Assume the ML-estimated formation enthalpy of BiNi2 is -0.02 eV/atom. Assume the ML-estimated formation enthalpy of OsCo$_{2}$Ti is -0.33 eV/atom. Assume the ML-estimated formation enthalpy of ScPd$_{2}$Al is -0.93 eV/atom. Assume the ML-estimated formation enthalpy of TiGe is -0.64 eV/atom. Assume the ML-estimated formation enthalpy of calcium peroxide is -2.28 eV/atom. Assume the ML-estimated formation enthalpy of CrSiAg2O6 is -1.62 eV/atom. Assume the ML-estimated formation enthalpy of O$_{7}$SeW$_{2}$ is -1.77 eV/atom. Assume the ML-estimated formation enthalpy of FeBrO is -1.25 eV/atom. Assume the ML-estimated formation enthalpy of MgH$_{4}$Cl$_{2}$Se$_{2}$ is -0.57 eV/atom. Assume the ML-estimated formation enthalpy of Nb3Br5 is -0.90 eV/atom. Assume the ML-estimated formation enthalpy of Na$_{2}$CsF$_{3}$ is -2.95 eV/atom. Assume the ML-estimated formation enthalpy of Te$_{2.96}$Ba$_{0.04}$P$_{2}$O$_{11}$ is -1.69 eV/atom. Assume the ML-estimated formation enthalpy of CsF8N2NdP2 is -2.87 eV/atom. Assume the ML-estimated formation enthalpy of Cr$_{2}$Si is -0.30 eV/atom.